Formula  Space group  Case  Method  Median relaxation time of heat-carrying phonons [ps]
Mn₃ZnCrFeO₈  C2  temperature: 300 K  ML-r2SCAN+U  24.9
Sr₂Mg₂RhS₂O₂F₃  I4/mmm  temperature: 300 K  ML-r2SCAN  4.2
GdTiSbO₆  P3̄1c  temperature: 300 K  ML-r2SCAN  11.9
Li2MgCdP2  P-4m2  at 300 K  ML-r2SCAN+rVV10  20.2
Ac₂WO₆  P4₂/mnm  temperature: 300 K  ML-r2SCAN  10.0
RbMgAs  P4/nmm  temperature: 300 K  ML-r2SCAN+rVV10  11.9
Ce₃FeGaS₇  P6₃  temperature: 300 K  ML-r2SCAN  7.7
Mg₂Be₆Ga₃CN₇  P3̄m1  temperature: 300 K  ML-r2SCAN  8.1
SbTlS₃  R3m  temperature: 300 K  ML-r2SCAN+rVV10  3.05
MnCd₂Mo₂S₇  Cc  temperature: 300 K  ML-r2SCAN  22.3
RbPrSe2  R-3m  at 300 K  ML-r2SCAN+rVV10  10.0
LuPaO4  P4/mmm  at 300 K  ML-r2SCAN  6.0